crystal & symmetry & case & method & remark & result \\
\hline
B3Mn2Se14Ta3Ti2 & P-6m2, hexagonal & - & ML-DFT-r2SCAN & without LO-TO splitting & top zone-centre optical mode 701 cm^-1 \\
silicon-antimony-selenium-sulfur glass (14 at.% Si, 23 at.% Sb, 51 at.% Se and 12 at.% S) & - & - & an ML model of a learned potential & - & dens. 4.08 g/cm³ \\
CsRbCd2Bi2Te6 & Cmcm & (010) surface & ML-r2SCAN+rVV10 & - & surface energy per unit area 0.31 J/m² \\
AsMg6NPdSn & P4/mmm, tetragonal & - & ML-r2SCAN+rVV10 & - & E_form -0.63 eV per atom \\
P27.9Lu5.6La1.8O32.3N32.3 glass & - & - & ML-r2SCAN with HSE06's shift & a learned potential made the glass; this method failed a lab check & predicted Tauc optical gap 5.01 eV \\
P4/nmm PrOBr(001) on Fdd2 Sr3P4(010), fit 2 & - & - & ML-r2SCAN+rVV10 with HSE06 band edges & 4f levels left out & barrier height for holes going from the film to the substrate -3.80 eV \\
Al2La4O9 & P2_1/c, monoclinic & Zr incorporated on the La sublattice (Zr_La) & ML-DD-RSH-CAM & further charges may be stable & ε(1+/0) − Ev 6.29 eV \\
germanium-antimony-tellurium-selenium glass (36 at.% Ge, 13 at.% Sb, 22 at.% Te and 29 at.% Se) & - & - & ML-r2SCAN+rVV10 & a learned potential made the glass & tensile modulus 26.3 GPa \\
Ti-Nb-Ta-O glass (cation ratio Ti:Nb:Ta = 73:19:8) & - & - & ML-r2SCAN+rVV10 & a learned potential made the glass & tensile modulus 110 GPa \\
AlGaP (Al fraction 0.5625)–InAlP (In fraction 0.25) heterointerface on GaAs(110) & - & - & ML-HSE06 + SOC & this method failed a lab check & barrier height for electrons going from the first layer to the second layer -0.01 eV \\
alpha-Ta & - & Y as a dilute alloying solute & ML-DFT-r2SCAN & - & dissolution energy from the elemental solute 2.10 eV \\
F12K3OSe2V3 & Cc, monoclinic & - & ML-r2SCANh & without LO-TO splitting & top zone-centre optical mode 987 cm^-1 \\
Au6MgTe & C2/m, monoclinic & - & ML-DFT-r2SCAN & - & plasma energy 4.72 eV \\
As5Ge2PtSc & P1, triclinic & - & ML-r2SCAN+rVV10 & - & plasma energy 1.50 eV \\
YAg/AlN(10-10) & - & - & ML-r2SCAN with HSE06 band edges & this method failed a lab check & Ec − EF at the interface 2.53 eV \\
Re2Si2Y & Immm, orthorhombic & (001) surface plane & ML-DFT-r2SCAN & - & surface energy per unit area 1.89 J/m² \\
ordered Sr2Hf0.5Zr0.5GeO6 & P2_1, monoclinic & - & ML-DFT-r2SCAN & - & effective mass (holes) 2.68 mₑ \\
(H3O)NO3 & R3 & - & ML-r2SCAN+rVV10 & - & effective mass (holes) 20.0 mₑ \\
Ca2MgNi2Zr3 & Cm & - & ML-DFT-HSE06 & - & predicted energy gap 0.00 eV \\
Cd3N2P4Si3 & Pna2_1, orthorhombic & neutral Cd monovacancy (V_Cd), Cd-rich growth conditions & ML-DFT-r2SCAN & - & formation energy 2.36 eV \\
PRbRu & P4/nmm, tetragonal & - & ML-r2SCAN+rVV10 & - & predicted energy gap 0.00 eV \\
Si29.9Sr9.4O43.7N17 glass & - & - & ML-DFT-r2SCAN & a learned potential made the glass & formation energy -2.45 eV per atom \\
C12H10N2O & P1, triclinic & - & ML-DFT-r2SCAN & - & high-frequency dielectric constant 3.01 \\
K2TiSb2S6 & C2/m & - & ML-r2SCAN and r2SCAN+rVV10 & - & static dielectric constant κ 76 \\